Source of all values: a machine-learned model estimating the named method's output, not calculations or measurements. Some random noise has been added.

Modelling Ag on Si's site next to Sr on Si's site in zinc-blende SiGe (F-43m, an ordered alloy) with surrogate HSE06, one finds that the complex binding energy (neutral defects, energy cost of separating the pair) is 0.99 eV.
The value we adopt for the surrogate HSE06 association energy for neutral pair from neutral constituents (> 0 is attractive) of W on Ge's site next to interstitial Al in diamond-cubic Ge (Fd-3m) is 2.2 eV.
For a Ni substitutional adjacent to a Be substitutional in diamond-cubic Ge, the pairing energy (isolated defects minus complex) for neutral pair from neutral constituents expected from surrogate HSE06 is 0.1 eV.
Here the pair binding energy (positive means attraction) for neutral pair from neutral constituents for a pair made of a W interstitial and Zr on a lattice site in germanium (Ge) is given by surrogate HSE06 as about 1.7 eV.
For the binding energy Eb (neutral pair from neutral constituents, > 0 is attractive) for an arsenic substitutional paired with the niobium interstitial in diamond cubic Si, the surrogate HSE06 value is 0.0 eV.
With surrogate HSE06, the interstitial trapping energy (energy before capture minus energy after, neutral charge states throughout) for ruthenium at an interstitial site held at a complex of one vacancy and two Mg on adjoining lattice sites in diamond-cubic Ge (Fd-3m) is 2.1 eV.
Method: surrogate HSE06; property: association energy (isolated defects minus complex) for neutral pair from neutral constituents; structure: cadmium substituting for silicon adjacent to tantalum substituting for silicon in zinc-blende SiGe (ordered alloy phase); value: 1.2 eV.
For reference, the surrogate HSE06 binding energy (positive if they attract) (between neutral defects) for a Co–Zn defect pair (Co_i–Zn_i) in zinc-blende SiGe (an ordered alloy) is 1.3 eV.
The table lists the surrogate HSE06 E_b for neutral pair from neutral constituents (positive if bound) for Li on Ge's site next to interstitial Na in zinc-blende SiGe (F-43m, an ordered alloy) as 1.93 eV.
Based on surrogate HSE06, the E_bind for neutral pair from neutral constituents (positive if bound) for the Bi–Ga complex (Bi_Ge–Ga_Ge) in zinc-blende Si0.5Ge0.5 (ordered alloy) is estimated at 1.5 eV.
The surrogate HSE06 data give the binding energy of the complex (positive means attraction) for neutral pair from neutral constituents for the Li_Ge–W_Ge pair in diamond-cubic germanium (#227) as 1.9 eV.
We report the surrogate HSE06 interstitial-to-cluster binding energy for the sodium interstitial trapped by a dopant-vacancy complex of composition Al2V in Si (remark: all defects neutral) as 2.05 eV.
When a gallium–sulfur defect pair (Ga_Ge–S_Ge) in Ge is treated with surrogate HSE06, the binding energy (positive if they attract) (between neutral defects) is about 1.9 eV.
Note on the Re_Si-Na_Si associate in zinc-blende SiGe (F-43m, an ordered alloy): binding energy (positive if they attract) (between neutral defects) with surrogate HSE06 is 1.18 eV.
